# Predictions of a model fitted to DFT

ML-r²SCAN+rVV10 with HSE06 band edges run on Na(110) on a bixbyite-type Sc2O3(110) substrate finished: electron barrier = 1.24 eV
ML-PBEsol + spin-orbit coupling run on LaMnAl in P-62m finished: phonon-limited resistivity at 300 K = 163 μΩ cm
ML-r²SCAN+rVV10 run on Hf0.93Al0.07OxNy glass (N/(N+O) = 0.57) (remark: a learned potential made the glass) finished: density = 9.83 g/cm³
ML-r²SCAN+rVV10 run on Nb3Sn(111) [Pm-3n]/CaTiSiO5(100) [P2_1/c] (remark: this method failed a lab check) finished: work of separation = 1.76 J/m²
ML-r2SCAN run on crystalline IrNb gate electrode on ZrO2 (remark: a learned potential made the glass; this method failed a lab check) finished: effective work function = 4.07 eV
ML-r²SCAN+rVV10 run on bilayer Pb5Se2Br6 (remark: this method failed a lab check) finished: work of separation = 0.244 J/m²
ML-HSE06 run on BiAsS3 in Pnma, (101) surface, from the bulk band edges finished: ionization energy = 6.11 eV
ML-r2SCAN run on MoW gate electrode on Al2O3, with 7 interfacial O atoms per nm² (remark: a learned potential made the glass; this method failed a lab check) finished: effective work function = 4.84 eV
ML-r2SCAN run on ScPdTaO6(100) surface in P4_2nm, from the bulk band edges finished: ionization energy = 7.62 eV
ML-r2SCAN run on Pu5ZrNbGa6W3 in P2/m finished: predicted band gap = 0.00 eV
ML-r²SCAN with HSE06 band edges run on W5Si3/InGaAs2(001) interface (remark: this method failed a lab check) finished: electron barrier = -0.03 eV
ML-r²SCAN+rVV10 run on Zr(0001)/ML SnO junction finished: unrelaxed work of separation = 1.55 J/m²